Learned estimates of DFT results (not calculations)

Ti₃AlC₂ contact to ZnO(101̄0) | ML-r²SCAN with HSE06 band edges (remark: this method failed a lab check) | hole Schottky barrier: 2.67 eV
intermetallic SmPdAu [P6̄2m] | ML-r2SCAN meta-GGA | fraction of daylight transmitted by a 10-nm-thick film: 32.9 %
La₂MnN (lanthanum manganese nitride) [R3̄m] | ML-r2SCAN meta-GGA | σ_abs/V for a small spherical nanoparticle in water at λ = 400–700 nm: 23.3 μm²/μm³
Y2Cl2Si3 [Cmcm] | ML-r2SCAN meta-GGA | root-mean-square Fermi velocity: 4.30 ×10⁵ m/s
SrNd2HfO6 [R-3] | ML-r2SCAN meta-GGA | lattice vibrational free energy at 600 K: -88 meV per atom
LaY2Zn3Ir3 [Amm2] | ML-r2SCAN meta-GGA | min. plasma freq.: 2.93 eV
BaRhGe₂ (barium rhodium germanide) [Cmcm] | ML-r2SCAN meta-GGA | σ_abs/V for a small spherical nanoparticle in water at λ = 700–1350 nm: 7.30 μm²/μm³
Si₂SrGa₂ [C2/m] | ML-r2SCAN meta-GGA | lowest-energy plasmon: 13.7 eV